ML estimates for materials that may not exist (not first-principles results):

- Al (110)/GeS monolayer contact: ML-r2SCAN+rVV10 unrelaxed work of separation 1.12 J/m²
- A-type scandia, scandium vacancy defect (Vac$_{\mathrm{Sc}}$), Δμ at the growth limit of lowest defect ΔH$_f$: ML-r2SCAN with HSE06 band edges (remark: further charges may be stable) formation energy with Fermi level in mid gap 0.51 eV
- Pd$_3$Ca/ZrO$_2$, with 2 O/nm² at the interface: ML-DFT-r2SCAN (remark: a learned potential made the glass) unrelaxed work of separation 2.84 J/m²
- amorphous Zn71P18In11 oxide: ML-r2SCAN+rVV10 (remark: a learned potential made the glass) Young's modulus 84 GPa
- hexagonal CsZnBi (P6$_3$/mmc): ML-DFT-r2SCAN mean linear thermal expansion at 300 K 20.5 ppm/K
- rhodium containing dissolved potassium at 800 kelvin: ML-DFT-r2SCAN free energy of segregation to grain boundaries -1.70 eV
- tetragonal CdZn$_3$Se$_4$ (P-4m2), palladium-for-zinc substitution (Pd$_{\mathrm{Zn}}$): ML-DD-RSH-CAM (remark: further charges may be stable) transition level above valence band (+1/0) 0.67 eV
- TaN-ended Ta$_2$N (−12−11) (ε-Fe2N type)/Y (0001) interface: ML-r2SCAN+rVV10 (remark: this method failed a lab check) work of separation 3.17 J/m²